Approximate values: calculated results with some random noise added.

For the binding energy of the complex (neutral defects, > 0 is attractive) of the Nb–F complex (Nb_Zr–F_i) in monoclinic zirconium dioxide (P2_1/c, monoclinic) (remark: Nb_Zr–F_i can rearrange into a lower defect; the host may rearrange around F_i(0); F_i can rearrange into a lower defect), approximate HSE yields 2.96 eV.
When a Σ5(210) Cu grain boundary with C at interstitial sites 1 and 2 is treated with approximate r²SCAN (VASP, on a learned potential's structure, cutoff ev: 450, mesh ang: 32), the grain boundary segregation energy per defect is -1.58 eV.
[approximate r²SCAN] The dopant energy at the interface relative to that in bulk In0.5Al0.5As for the Te-on-As or Te-on-P substitutional defect at the interface of In0.5Al0.5As on (001) InP (1.43×10¹⁴ per cm²) is about -0.18 eV.
The grain boundary segregation energy per defect for a Σ27(552) grain boundary in W, second form, with F for its roomy atom and H for its tight atom, according to approximate r²SCAN (Ansatz, on a learned potential's structure, grain ang: 14, mesh ang: 32, relaxed ang: 10), is -0.57 eV.
For the barrier to long-range migration in three dimensions for Pt diffusing interstitially in calcium fluoride (Fm-3m, cubic, fluorite-type, doubly positive), the approximate HSE value is 2.1 eV.
Within approximate r²SCAN, the upper bound to the energy barrier for 2D migration in the (1 0 0) plane for Zr migration by the interstitial mechanism in Ga2O3 (C2/m, β-phase, charge +4) (remark: In r2SCAN a form with the displaced host atom further from the guest, or the host further rearranged, lies up to 0.2 eV below the lowest compact form) comes to 2.0 eV.
Our approximate r²SCAN estimate of the grain boundary segregation free energy for the P impurity in Pt at T = 800 K is -1.05 eV.
For As on Si's site next to As on Si's site in diamond cubic Si (Fd-3m), we find the approximate HSE binding energy of the complex (Fermi energy at the conduction band edge, > 0 is attractive) to be 0.14 eV.
This section concerns Ge migration by the vacancy mechanism in Al2O3 (R-3c, corundum, on Al's site, paired with a vacancy of Al, charge -2), whose migration energy in the (0 0 1) plane in approximate r²SCAN is about 2.54 eV.
Approximate r²SCAN+rVV10 with HSE06 band edges puts the n-type barrier height for the hexagonal Lu(10-11)/cubic YNiSb(110) interface (remark: this method failed a lab check: a barrier's change between two metals on one substrate) at 0.21 eV.
Result for the H impurity in Ir at T = 550 K, approximate r²SCAN level, solute segregation energy at the strongest trapping site: about -0.63 eV.
For the barrier height for electrons going from the bottom layer to the top layer of a vertical PdS2/WS2 heterostructure of monolayers, approximate r²SCAN+rVV10 with HSE06 band edges yields -0.5 eV.
We consider the Sn-doped a-Ni0.50(Si,Ge)0.50/Si0.5Ge0.5 contact (sample 2, dopant on Ge site 4 in plane 2, with 2 Ge and 2 Si neighbors), for which the approximate HSE06+SOC segregation energy E_seg from the bulk is 0.22 eV.
